Properties predicted by machine learning for materials that may not exist

According to ML-r²SCAN+U, KCeCr2O8 in P-3m1 has a valence-band density-of-states effective mass of 16.2 m_e. At the ML-DFT (r2SCAN) level, Lu2Te4O11 in C2/c shows a valence-band density-of-states effective mass of 2.92 m_e. At the ML-r²SCAN+rVV10 level, Pr2ScFeAg2P2Se9 in P-1 shows a valence-band density-of-states effective mass of 3.27 m_e. According to ML-DFT (r2SCAN), LiCaAs in Pnma has a valence-band density-of-states effective mass of 0.58 m_e. At the ML-r²SCAN+rVV10 level, Cs3Li6Ca5P6 in I4/mmm shows a valence-band density-of-states effective mass of 4.1 m_e. At the ML-r²SCAN+rVV10 level, Y3Ag3TiS8 in R-3m shows a valence-band density-of-states effective mass of 1.46 m_e. According to ML-DFT (r2SCAN), CsLiZnO2 in I-4m2 has a valence-band density-of-states effective mass of 5.8 m_e. According to ML-r²SCAN+U, Ti4Mn5BRhO18 in Pnma has a valence-band density-of-states effective mass of 4.8 m_e.